Task: estimate the ML-r2SCAN result for the (011) surface of SrCO2 in Pnma (from the bulk band edges).
Answer: ionization potential 5.03 eV

Q: What does ML-r2SCAN give for Al₆C₇Sc₂Si in R3c?
A: The total (electronic + ionic) dielectric constant is 25.7.

Task: estimate the ML-r2SCAN result for Al₂Ga₆PdRu in R3̄m.
Answer: enthalpy of formation -0.28 eV per atom

Q: What does ML-r2SCAN, from the Fermi surface give for CuGe₆₄ in R3̄m?
A: The average unscreened plasma frequency is 1.51 eV.

Task: estimate the ML-HSE06 result for Ta on Th's site in Cs4ThO4 in C2/m (remark: further charges may be stable).
Answer: (0/1+) donor level above the valence band 2.85 eV

Q: What does ML-r2SCAN give for scheelite gadolinium vanadate (at 300 K)?
A: The k_L (no isotope scattering) is 6.4 W/mK.

Task: estimate the ML-HSE06 result for a Nb-on-Tc substitution (Nb_Tc) in potassium pertechnetate (KTcO₄) in I4₁/a (remark: further charges may be stable).
Answer: (1-/0) acceptor level above the valence band 3.19 eV

Q: What does ML-r2SCAN, quasi-harmonic to first order give for Al₃CoHf₃Y in P6mm?
A: The direction-averaged linear expansion coefficient α_L(300 K) computed with the r2SCAN functional is 8.7 ×10⁻⁶ K⁻¹.